La₆Nb₆BiSb₂S₁₆ (space group P1̄)
functional: ML-r²SCAN+rVV10
imaginary part of the dielectric constant at a wavelength of 633 nm: 9.1

YbSiAs (space group F4̄3m)
functional: ML-r²SCAN+rVV10
imaginary part of the dielectric constant at a wavelength of 633 nm: 6.7

NbAuZn (space group P6̄2m)
functional: ML-r2SCAN
imaginary part of the dielectric constant at a wavelength of 633 nm: 26.6

ordered PtIn₀.₂Al₀.₈ (space group P4/mmm)
functional: ML-r2SCAN
imaginary part of the dielectric constant at a wavelength of 633 nm: 11.8

La₂PdNiAl₄ (space group Amm2)
functional: ML-r2SCAN
imaginary part of the dielectric constant at a wavelength of 633 nm: 21.4

LuRu₂ (space group Fd3̄m)
functional: ML-r2SCAN
imaginary part of the dielectric constant at a wavelength of 633 nm: 38.7

Ni₆Zn₈Sn (space group R3̄)
functional: ML-r2SCAN
imaginary part of the dielectric constant at a wavelength of 633 nm: 13.8

HoMgPd₄ (space group F4̄3m)
functional: ML-r2SCAN
imaginary part of the dielectric constant at a wavelength of 633 nm: 18.2

Sc₃PbTe (space group C222₁)
functional: ML-r2SCAN
imaginary part of the dielectric constant at a wavelength of 633 nm: 13.8

Mo₅Ge (space group P4/mmm)
functional: ML-r2SCAN
imaginary part of the dielectric constant at a wavelength of 633 nm: 33.6

Zn₂₈In₅Ga₅Au₄₂ (space group Pma2)
functional: ML-r2SCAN
imaginary part of the dielectric constant at a wavelength of 633 nm: 17.8

Mg₂Mn₉Zn₆Cu₃Sn₈ (space group P1̄)
functional: ML-r2SCAN
imaginary part of the dielectric constant at a wavelength of 633 nm: 25.3

Sc₂PtAg₈ (space group P4/mmm)
functional: ML-r2SCAN
imaginary part of the dielectric constant at a wavelength of 633 nm: 15.6

YCuSb₆ (space group P4/mmm)
functional: ML-r2SCAN
imaginary part of the dielectric constant at a wavelength of 633 nm: 25.6

TiNbZnFeN₄ (space group I4/mmm)
functional: ML-r2SCAN
imaginary part of the dielectric constant at a wavelength of 633 nm: 9.1

ZrCrFeSi (space group F4̄3m)
functional: ML-r2SCAN
imaginary part of the dielectric constant at a wavelength of 633 nm: 20.9

Sr₃Ge₈Ir₃Pd₃W (space group I4̄m2)
functional: ML-r2SCAN
imaginary part of the dielectric constant at a wavelength of 633 nm: 16.9

ZrTa₃B₂ (space group P6/mmm)
functional: ML-r2SCAN
imaginary part of the dielectric constant at a wavelength of 633 nm: 22.8

MgGa₁₂Au₇ (space group R3̄)
functional: ML-r2SCAN
imaginary part of the dielectric constant at a wavelength of 633 nm: 28.9

Sr₂CdBi₂ (space group Cmc2₁)
functional: ML-r²SCAN+rVV10
imaginary part of the dielectric constant at a wavelength of 633 nm: 11.1

Ba2SrCu (space group P4/mmm)
functional: ML-r2SCAN
imaginary part of the dielectric constant at a wavelength of 633 nm: 7.9

Y7NiPd2H (space group Cmc21)
functional: ML-r2SCAN
imaginary part of the dielectric constant at a wavelength of 633 nm: 14.9

Sr₃Ni₂Ga₃ (space group Cmcm)
functional: ML-r2SCAN
imaginary part of the dielectric constant at a wavelength of 633 nm: 13.3

ordered RhAl₀.₆Ga₀.₄ (space group Cmcm)
functional: ML-r2SCAN
imaginary part of the dielectric constant at a wavelength of 633 nm: 16.5